## a-(Al2O3)0.313(SnO2)0.639(Ga2O3)0.048
ML-r2SCAN+rVV10 results
remark: a learned potential made the glass
formation energy E_f: -2.36 eV atom⁻¹